Machine-learning estimates, not calculations

With ML-estimated HSE06, we obtain for Lu occupying one Hf site paired with substitutional B on the Hf site at nearest-neighbour distance in polar orthorhombic HfO2 a binding energy (positive if they attract) (Fermi level at mid-gap) of 0.14 eV.